Surrogate-model predictions for materials that may not exist (not first-principles results).

When tetragonal CsPO$_{3}$ (space group I$\bar{4}$) is calculated with ML-r²SCAN0, the estimated E$_{g}$ is 7.71 eV.